Neural-network predictions for possibly hypothetical materials (not first-principles results):

Calculations on β-AlxIn1−xGaO3 (x = 0.5)/β-(AlxGa1−x)2O3 (x = 0.625), pseudomorphic on β-Al0.5In0.5GaO3(001) with an ML model of a dielectric-dependent hybrid + spin-orbit coupling (remark: this method failed a lab check) yield a conduction band offset ΔEc (positive if lower in β-Al0.5In0.5GaO3) of 0.93 eV.
With an ML model of a dielectric-dependent hybrid + spin-orbit coupling, we obtain for β-AlxIn1−xGaO3 (x = 0.75)/β-(AlxIn1−x)2O3 (x = 0.75), pseudomorphic on β-AlGaO3(010) (remark: this method failed a lab check) a conduction band offset ΔEc (positive if lower in β-Al0.75In0.25GaO3) of 0.27 eV.
With an ML model of a dielectric-dependent hybrid + spin-orbit coupling, we obtain for potassium niobate/lead hafnate, pseudomorphic on CaZr0.75Hf0.25O3(001) (remark: this method failed a lab check) a conduction band offset ΔEc (positive if lower in KNbO3) of 1.04 eV.
Calculations on β-(AlxGa1−x)2O3 (x = 0.375)/β-Al0.75In0.5Ga0.75O3, pseudomorphic on β-Al1.5In0.25Ga0.25O3(010) with an ML model of a dielectric-dependent hybrid + spin-orbit coupling (remark: this method failed a lab check) yield a conduction band offset ΔEc (positive if lower in β-Al0.75Ga1.25O3) of -0.92 eV.
Calculations on barium stannate/lanthanum scandate, pseudomorphic on KNbO3(001) with an ML model of a dielectric-dependent hybrid + spin-orbit coupling (remark: this method failed a lab check) yield a conduction band offset ΔEc (positive if lower in BaSnO3) of 3.25 eV.
With an ML model of a dielectric-dependent hybrid + spin-orbit coupling, we obtain for LaGaxLu1−xO3 (x = 0.5)/LaxBi1−xScO3 (x = 0.5), pseudomorphic on KTa0.5Nb0.5O3(001) (remark: this method failed a lab check) a conduction band offset ΔEc (positive if lower in LaGa0.5Lu0.5O3) of -2.13 eV.
With an ML model of a dielectric-dependent hybrid + spin-orbit coupling, we obtain for β-Fe2O3/β-Al0.75In0.5Ga0.75O3 on β-In2S3(010) (remark: this method failed a lab check) a conduction band offset ΔEc (positive if lower in β-Fe2O3) of 0.14 eV.
Calculations on LaxY1−xLuO3 (x = 0.5)/barium titanate, pseudomorphic on SrTiO3(001) with an ML model of a dielectric-dependent hybrid + spin-orbit coupling (remark: this method failed a lab check) yield a conduction band offset ΔEc (positive if lower in La0.5Y0.5LuO3) of -3.53 eV.
Calculations on K0.5Na0.5NbO3/SrSnO3 on SrTiO3(001) with an ML model of a dielectric-dependent hybrid + spin-orbit coupling (remark: this method failed a lab check) yield a conduction band offset ΔEc (positive if lower in K0.5Na0.5NbO3) of 0.98 eV.
With an ML model of a dielectric-dependent hybrid + spin-orbit coupling, we obtain for SrZrxHf1−xO3 (x = 0.75)/potassium niobate, pseudomorphic on BaTiO3(001) (remark: this method failed a lab check) a conduction band offset ΔEc (positive if lower in SrZr0.75Hf0.25O3) of -2.65 eV.
With an ML model of a dielectric-dependent hybrid + spin-orbit coupling, we obtain for lanthanum scandate/LaGaxIn1−xO3 (x = 0.75), pseudomorphic on LaInO3(001) (remark: this method failed a lab check) a conduction band offset ΔEc (positive if lower in LaScO3) of -1.01 eV.
Calculations on SrZrxHf1−xO3 (x = 0.75)/SrxPb1−xSnO3 (x = 0.5), pseudomorphic on SrHf0.5Ti0.5O3(001) with an ML model of a dielectric-dependent hybrid + spin-orbit coupling (remark: this method failed a lab check) yield a conduction band offset ΔEc (positive if lower in SrZr0.75Hf0.25O3) of -1.76 eV.
With an ML model of a dielectric-dependent hybrid + spin-orbit coupling, we obtain for lead metastannate/KTaxNb1−xO3 (x = 0.25), pseudomorphic on SrSnO3(001) (remark: this method failed a lab check) a conduction band offset ΔEc (positive if lower in PbSnO3) of -0.52 eV.
Calculations on lead zirconate/SrZrxTi1−xO3 (x = 0.75), pseudomorphic on Ba0.5Pb0.5Hf0.75Sn0.25O3(001) with an ML model of a dielectric-dependent hybrid + spin-orbit coupling (remark: this method failed a lab check) yield a conduction band offset ΔEc (positive if lower in PbZrO3) of 0.12 eV.
With an ML model of a dielectric-dependent hybrid + spin-orbit coupling, we obtain for β-Al1.25Ga0.75O3/β-Al1.5Ga0.5O3 on β-Al0.5In0.25Ga1.25O3(010) (remark: this method failed a lab check) a conduction band offset ΔEc (positive if lower in β-Al1.25Ga0.75O3) of 0.17 eV.
With an ML model of a dielectric-dependent hybrid + spin-orbit coupling, we obtain for sodium antimonate/CaHfxTi1−xO3 (x = 0.5), pseudomorphic on BaTiO3(001) (remark: this method failed a lab check) a conduction band offset ΔEc (positive if lower in NaSbO3) of 2.46 eV.
With an ML model of a dielectric-dependent hybrid + spin-orbit coupling, we obtain for BaxSr1−xZrO3 (x = 0.5)/potassium tantalate, pseudomorphic on Ba0.5Pb0.5TiO3(001) (remark: this method failed a lab check) a conduction band offset ΔEc (positive if lower in Ba0.5Sr0.5ZrO3) of -1.57 eV.
With an ML model of a dielectric-dependent hybrid + spin-orbit coupling, we obtain for SrZrO3/PbSn0.5Ti0.5O3 on PbSnO3(001) (remark: this method failed a lab check) a conduction band offset ΔEc (positive if lower in SrZrO3) of -1.49 eV.
With an ML model of a dielectric-dependent hybrid + spin-orbit coupling, we obtain for BiGaO3/KNbxSb1−xO3 (x = 0.25), pseudomorphic on PbZrO3(001) (remark: this method failed a lab check) a conduction band offset ΔEc (positive if lower in BiGaO3) of -1.38 eV.
Calculations on silver tantalate/strontium stannate, pseudomorphic on NaSbO3(001) with an ML model of a dielectric-dependent hybrid + spin-orbit coupling (remark: this method failed a lab check) yield a conduction band offset ΔEc (positive if lower in AgTaO3) of 0.34 eV.
Calculations on β-(InxGa1−x)2O3 (x = 0.125)/β-(InxGa1−x)2O3 (x = 0.25), pseudomorphic on β-Al0.25Ga1.75O3(010) with an ML model of a dielectric-dependent hybrid + spin-orbit coupling (remark: this method failed a lab check) yield a conduction band offset ΔEc (positive if lower in β-In0.25Ga1.75O3) of -0.28 eV.
Calculations on LaAlxSc1−xO3 (x = 0.25)/Ba0.5Ca0.5Sn0.75Ti0.25O3, pseudomorphic on KNbO3(001) with an ML model of a dielectric-dependent hybrid + spin-orbit coupling (remark: this method failed a lab check) yield a conduction band offset ΔEc (positive if lower in LaAl0.25Sc0.75O3) of -1.74 eV.
With an ML model of a dielectric-dependent hybrid + spin-orbit coupling, we obtain for β-Al0.25In0.25Ga1.5O3/β-Al1.25Ga0.75O3 on β-AlGaO3(001) (remark: this method failed a lab check) a conduction band offset ΔEc (positive if lower in β-Al0.25In0.25Ga1.5O3) of 1.25 eV.
Calculations on PbZrxHf1−xO3 (x = 0.5)/BaxPb1−xZrO3 (x = 0.5), pseudomorphic on PbZr0.5Hf0.5O3(001) with an ML model of a dielectric-dependent hybrid + spin-orbit coupling (remark: this method failed a lab check) yield a conduction band offset ΔEc (positive if lower in PbZr0.5Hf0.5O3) of 0.56 eV.
With an ML model of a dielectric-dependent hybrid + spin-orbit coupling, we obtain for β-AlGaO3/β-In0.25Ga1.75O3 on β-In0.25Ga1.75O3(010) (remark: this method failed a lab check) a conduction band offset ΔEc (positive if lower in β-AlGaO3) of -1.21 eV.
With an ML model of a dielectric-dependent hybrid + spin-orbit coupling, we obtain for β-AlInxGa1−xO3 (x = 0.25)/β-(InxGa1−x)2O3 (x = 0.25), pseudomorphic on β-Ga2O3(010) (remark: this method failed a lab check) a conduction band offset ΔEc (positive if lower in β-AlIn0.25Ga0.75O3) of -1.12 eV.
Calculations on Sr0.5Pb0.5Ti0.75Ge0.25O3/lead titanate, pseudomorphic on KTaO3(001) with an ML model of a dielectric-dependent hybrid + spin-orbit coupling (remark: this method failed a lab check) yield a conduction band offset ΔEc (positive if lower in Sr0.5Pb0.5Ti0.75Ge0.25O3) of -0.15 eV.
With an ML model of a dielectric-dependent hybrid + spin-orbit coupling, we obtain for Ba0.5Pb0.5Ti0.75Ge0.25O3/LaAlxSc1−xO3 (x = 0.5), pseudomorphic on KTaO3(001) (remark: this method failed a lab check) a conduction band offset ΔEc (positive if lower in Ba0.5Pb0.5Ti0.75Ge0.25O3) of 2.83 eV.
Calculations on KNbxSb1−xO3 (x = 0.5)/calcium titanate, pseudomorphic on SrZr0.25Ti0.75O3(001) with an ML model of a dielectric-dependent hybrid + spin-orbit coupling (remark: this method failed a lab check) yield a conduction band offset ΔEc (positive if lower in KNb0.5Sb0.5O3) of -0.37 eV.
With an ML model of a dielectric-dependent hybrid + spin-orbit coupling, we obtain for SrHfxTi1−xO3 (x = 0.75)/SrxPb1−xTiO3 (x = 0.5), pseudomorphic on Sr0.5Pb0.5ZrO3(001) (remark: this method failed a lab check) a conduction band offset ΔEc (positive if lower in SrHf0.75Ti0.25O3) of -1.04 eV.
With an ML model of a dielectric-dependent hybrid + spin-orbit coupling, we obtain for sodium tantalate/BaxPb1−xSnO3 (x = 0.5), pseudomorphic on LaGaO3(001) (remark: this method failed a lab check) a conduction band offset ΔEc (positive if lower in NaTaO3) of -0.67 eV.
With an ML model of a dielectric-dependent hybrid + spin-orbit coupling, we obtain for β-AlGaO3/β-Al2O3 on β-Al0.25Ga1.75O3(010) (remark: this method failed a lab check) a conduction band offset ΔEc (positive if lower in β-AlGaO3) of 0.97 eV.